Calculated results with some random noise added

* wurtzite GaN, Be on Ga's site next to interstitial H: approximate HSE06 binding energy with pair and constituents neutral 4.95 eV
* quartz (SiO2) (space group P3221), N on O's site next to N on O's site: approximate HSE06 (remark: the host may rearrange around N_O–N_O(+3); N_O–N_O(+3) may not be converged) energy lowering upon pairing, N_O(+1) + N_O(+1) + h⁺ → N_O–N_O(+3) 2.54 eV
* monoclinic Ga2O3, 1NN complex of Hf substituting for Ga with S on the O sublattice: approximate HSE06 association energy for Hf_Ga(+1) + S_O(+2) → Hf_Ga–S_O(+3) -1.25 eV
* HfZrO4 (space group Pc), complex of the V_O defect and Si substituting for Hf at nearest-neighbour separation, an ordered alloy: approximate HSE06 (remark: some electrons of Si_Hf(-2) may be the host's own) binding energy (positive if they attract) (Si_Hf(-2) + v_O(0) → Si_Hf–v_O(-2)) 0.99 eV
* monoclinic ZrO2, first-neighbour pair formed by the Al-on-Zr substitution and Ta at a site normally held by Zr: approximate HSE06 defect-pair binding energy for Al_Zr(-1) + Ta_Zr(+1) → Al_Zr–Ta_Zr(0) -0.16 eV
* 4H-SiC, complex of C substituting for Si and a Sc_Si substitution: approximate HSE06 binding energy with pair and constituents neutral 1.28 eV
* diamond cubic Si, C on Si's site next to interstitial N: approximate HSE06 association energy for C_Si(0) + N_i(0) → C_Si–N_i(0) 1.29 eV
* wurtzite ZnO, single O vacancy and an empty Zn lattice site side by side: approximate HSE06 energy released by the reaction v_O(+2) + v_Zn(0) → v_O–v_Zn(+2) 1.51 eV